Machine-learning estimates, not calculations

- SnO(001) (P4/nmm)/InN(11-20) (P63mc) interface: ML-estimated r2SCAN+rVV10 ideal work of separation (W_sep) 0.66 J m-2
- MgB2(10-11) (P6/mmm)/Co(100) (Fm-3m) interface: ML-estimated r2SCAN+rVV10 ideal work of separation (W_sep) 3.63 J m-2
- Sr2Nb5O9(001) (P4/mmm)/SrF2(110) (Fm-3m) interface: ML-estimated r2SCAN+rVV10 (remark: this method failed a lab check: work of separation) ideal work of separation (W_sep) 0.93 J m-2
- InSe(0001) (P63/mmc)/CaMg2Sb2(0001) (P-3m1) interface: ML-estimated r2SCAN+rVV10 ideal work of separation (W_sep) 0.32 J m-2
- NbB2(0001) (P6/mmm)/Nb6C5(11-1) (C2/m) interface: ML-estimated r2SCAN+rVV10 ideal work of separation (W_sep) 4.23 J m-2
- CuSe2(010) (Pnnm)/LaCuOSe(100) (P4/nmm) interface: ML-estimated r2SCAN+rVV10 (remark: this method failed a lab check: work of separation) ideal work of separation (W_sep) 0.53 J m-2
- Al(001) on BaO-ended BaTiO3(001) (cubic perovskite structure): ML-estimated r2SCAN+rVV10 (remark: this method failed a lab check: a work of adhesion's change between two substrates) separation work 0.6 J m-2
- Be(0001) (P63/mmc)/MgCN2(01-12) (R-3m) interface: ML-estimated r2SCAN+rVV10 (remark: this method failed a lab check: work of separation) ideal work of separation (W_sep) 0.48 J m-2
- BaTe(100) (Fm-3m)/SiO2(001) (I-42d) interface: ML-estimated r2SCAN+rVV10 ideal work of separation (W_sep) 1.64 J m-2
- Ti3Al(0001) (P63/mmc)/GaSe(0001) (P63/mmc) interface: ML-estimated r2SCAN+rVV10 (remark: this method failed a lab check: work of separation) ideal work of separation (W_sep) 1.22 J m-2
- Fm-3m Ni(110) on P4/mcc TaTe4(100): ML-estimated r2SCAN+rVV10 ideal work of separation (W_sep) 2.08 J m-2
- Ni3S2(01-12) (R32)/LaRh2(100) (Fd-3m) interface: ML-estimated r2SCAN+rVV10 ideal work of separation (W_sep) 2.97 J m-2
- IrO2(110) (P42/mnm)/ZnSe2(100) (Pa-3) interface: ML-estimated r2SCAN+rVV10 (remark: this method failed a lab check: work of separation) ideal work of separation (W_sep) 1.7 J m-2
- P42/mnm IrO2(100) on Pmn21 WTe2(001): ML-estimated r2SCAN+rVV10 ideal work of separation (W_sep) 0.47 J m-2
- Fm-3m SnTe(100) on Fm-3m CaO(100): ML-estimated r2SCAN+rVV10 ideal work of separation (W_sep) 0.43 J m-2
- CoGa3(111) (P42/mnm)/SrSn(010) (Cmcm) interface: ML-estimated r2SCAN+rVV10 ideal work of separation (W_sep) 1.16 J m-2
- MgCl2(0001) (P-3m1)/Ge2Sb2Te5(0001) (P-3m1) interface: ML-estimated r2SCAN+rVV10 ideal work of separation (W_sep) 0.19 J m-2
- TiO2(100) (P42/mnm)/BiOF(001) (P4/nmm) interface: ML-estimated r2SCAN+rVV10 ideal work of separation (W_sep) 0.44 J m-2
- Y2BiO2(103) (I4/mmm)/Ir3Si4(100) (Pnma) interface: ML-estimated r2SCAN+rVV10 ideal work of separation (W_sep) 1.9 J m-2
- CuAl2(110) (I4/mcm)/TiRu(100) (Pm-3m) interface: ML-estimated r2SCAN+rVV10 ideal work of separation (W_sep) 5.01 J m-2
- Pnma Sr3GeO(100) on P-3m1 La2O2Se(0001): ML-estimated r2SCAN+rVV10 ideal work of separation (W_sep) 0.62 J m-2
- Ru(10-10) (P63/mmc)/Ta2B(211) (I4/mcm) interface: ML-estimated r2SCAN+rVV10 ideal work of separation (W_sep) 5.98 J m-2
- NbRu(110) (P4/mmm)/Al2O3(0001) (R-3c) interface: ML-estimated r2SCAN+rVV10 (remark: this method failed a lab check: work of separation) ideal work of separation (W_sep) 2.48 J m-2
- Fm-3m Ni(110) on Pm-3m TiRe(110): ML-estimated r2SCAN+rVV10 ideal work of separation (W_sep) 5.36 J m-2
- La(0001) (P63/mmc)/LaZn(110) (Pm-3m) interface: ML-estimated r2SCAN+rVV10 ideal work of separation (W_sep) 1.78 J m-2
- SrPd5(11-21) (P6/mmm)/Al2O3(01-12) (R-3c) interface: ML-estimated r2SCAN+rVV10 (remark: this method failed a lab check: work of separation) ideal work of separation (W_sep) 1.56 J m-2
- ScB2(10-11) (P6/mmm)/Ni3S2(10-11) (R32) interface: ML-estimated r2SCAN+rVV10 ideal work of separation (W_sep) 2.47 J m-2
- Ta2C(01−12)/AgMg(110) interface: ML-estimated r2SCAN+rVV10 (remark: this method has passed no lab check, and failed one on pairs that react) separation work 2.41 J m-2
- NaBiO3(0001) (R-3)/BaO(100) (Fm-3m) interface: ML-estimated r2SCAN+rVV10 ideal work of separation (W_sep) 0.67 J m-2
- SrTiO3(100) (Pm-3m)/CaWO4(001) (I41/a) interface: ML-estimated r2SCAN+rVV10 ideal work of separation (W_sep) 0.65 J m-2
- PdF4(100) (Fdd2)/AgCoO2(0001) (P63/mmc) interface: ML-estimated r2SCAN+rVV10 ideal work of separation (W_sep) 2.64 J m-2
- LaMg2(100) (Fd-3m)/Ni3Se2(10-11) (R32) interface: ML-estimated r2SCAN+rVV10 ideal work of separation (W_sep) 2.46 J m-2